| compound | symmetry | functional | vibrational free energy (200 K) [meV/atom] |
|---|---|---|---|
| orthorhombic Al3ZrH4 (aluminum zirconium hydride) | No. 65 | ML-r²SCAN | 119.5 |
| cubic Hf20Cu3Bi12Se (hafnium copper bismuth selenide) | No. 225 | ML-r²SCAN+rVV10 | -15.2 |
| triclinic KY(CO3)2 | No. 2 | ML-r²SCAN | 86.7 |
| MgFe3Sc8O16 | P-4m2 | ML-r²SCAN+U | 58.9 |
| tetragonal Ca2Mg2SnSi (calcium magnesium tin silicide) | No. 99 | ML-r²SCAN | 11.3 |
| monoclinic BaSnTe2 (barium tin telluride) | No. 14 | ML-r²SCAN+rVV10 | -31.3 |
| tetragonal Sr2Li2CoO2S2 | No. 139 | ML-r²SCAN | 32.4 |
| monoclinic Cu2MnBaTe2Se2 | No. 5 | ML-r²SCAN+rVV10 | -15.1 |
| hexagonal NaGeCF8 | No. 189 | ML-r²SCAN | 51.9 |
| trigonal K3Ti3Si2Se3O16 | No. 156 | ML-r²SCAN+U | 58.1 |
| tetragonal NaLi3O2 (sodium lithium oxide) | No. 129 | ML-r²SCAN | 65.3 |
| tetragonal LaFe2B2C | No. 139 | ML-r²SCAN | 56.7 |
| rhombohedral MgFeTi(PO4)3 | No. 161 | ML-r²SCAN+U | 84.6 |
| Be4PdS5 | R3m | ML-r²SCAN | 55.8 |
| GeS3 | C2 | ML-r²SCAN | 21.9 |
| rhombohedral CaCrO4 (calcium chromium oxide) | No. 167 | ML-r²SCAN | 61.4 |
| orthorhombic FeTeO4 | No. 62 | ML-r²SCAN+U | 55.8 |
| orthorhombic BaMg2Sn2O7 (barium magnesium tin oxide) | No. 44 | ML-r²SCAN | 54.1 |
| alpha-K2AgF4 | - | ML-r²SCAN | 7.7 |
| MgSb2O6 | P42/mnm | ML-r²SCAN+U | 70.9 |
| orthorhombic RbB3H8 | No. 31 | ML-r²SCAN+rVV10 | 187.9 |
| Li8ZnCo3BN3 | C2 | ML-r²SCAN | 59.9 |
| cubic YPdP (yttrium palladium phosphide) | No. 216 | ML-r²SCAN | 7.1 |
| triclinic Ti2Cd2GeS6 | No. 1 | ML-r²SCAN | 13.6 |
| trigonal BaGaVO6 (barium gallium vanadium oxide) | No. 163 | ML-r²SCAN | 49.8 |
| triclinic ZnNiSb2O5 | No. 1 | ML-r²SCAN+U | 42.7 |
| monoclinic Sc(SeO3)Cl | No. 14 | ML-r²SCAN+U | 47.6 |
| hexagonal TaTiHF11 | No. 186 | ML-r²SCAN+U+rVV10 | 50.9 |
| CaMg8Al4 | I4/mmm | ML-r²SCAN | 18.1 |
| hexagonal LaSeF | No. 194 | ML-r²SCAN | 7.3 |
| orthorhombic La3SbTe2 | No. 71 | ML-r²SCAN+rVV10 | -19.4 |
| CaFeOS | Pnma | ML-r²SCAN | 31.8 |